YCuMgTe3 (P21/m) by ML-DFT-r2SCAN (remark: without LO-TO splitting) => highest phonon wavenumber at q = 0 (without LO–TO splitting) 224 1/cm